Machine-learning estimates.

crystalline HfTaC2/a-HfO2 gate stack, with 2 O/nm² at the interface / ML-DFT (r2SCAN) (remark: a learned potential made the glass; this method failed a lab check) / eWF: 4.90 eV
Pm-3m NbRh3(110) on Fm-3m ZnF2(111) / ML-r2SCAN+rVV10 (remark: this method failed a lab check) / interfacial work of separation: 1.38 J/m²
amorphous Fe46Mg31Nb23 oxide / ML-r2SCAN+rVV10 (remark: a learned potential made the glass) / formation energy: -2.59 eV atom⁻¹
AuPb2/Cd2SeTe(001) interface / ML-DFT (r2SCAN) / interfacial energy: 0.34 J/m²
cubic CuI(110)/SrMg2N2(0001) / ML-r2SCAN+rVV10 (remark: this method failed a lab check) / interfacial work of separation: 0.54 J/m²
KGaCl4 (space group Pnma) / ML-r2SCAN+rVV10 / enthalpy of formation: -1.79 eV atom⁻¹
Cu1 Sc3 Se2 Zr3 (space group P-62m) / ML-DFT (r2SCAN) / free-carrier plasma frequency: 2.57 eV
ZrS2O8 (space group P-3m1), (01-12) surface / ML-DFT (r2SCAN) / E_vac − E_VBM: 8.71 eV
AuAl2/BAs(110) interface / ML-DFT (r2SCAN) / interfacial energy: 1.27 J/m²
Fe5 La1 O2 P4 Te16(1-10) slab (space group P-1) / ML-DFT (r2SCAN) / E_vac − E_VBM: 4.96 eV
amorphous silver-tellurium-sulfur (39 at.% Ag, 52 at.% Te and 9 at.% S) / ML-r2SCAN with HSE06's shift (remark: a learned potential made the glass; this method failed a lab check) / estimated optical band gap Eg from the Tauc plot: 0.54 eV
Al0.1875Ga0.8125N/Al0.5625Ga0.4375P on In0.375Al0.625N(10−10) / ML-HSE06 with spin–orbit coupling (remark: this method failed a lab check) / valence band offset ΔEv (positive if lower in Al0.5625Ga0.4375P): -0.46 eV
Ag1 Cu1 Ga4 Rh6 (space group Fmmm) / ML-DFT (r2SCAN) / modulus of rigidity: 75 GPa
largely disordered Co3Be/a-HfSiO4 gate stack, with 7 O/nm² at the interface / ML-DFT (r2SCAN) (remark: a learned potential made the glass; this method failed a lab check) / eWF: 5.16 eV
Cu1 Ga2 Rh1 (space group P4_222) / ML-DFT (r2SCAN) / enthalpy of formation: -0.42 eV atom⁻¹
LiAlGe(110)/SrO(100) interface / ML-r2SCAN+rVV10 with HSE06 band edges / valence band offset ΔEv (positive if lower in SrO): 3.45 eV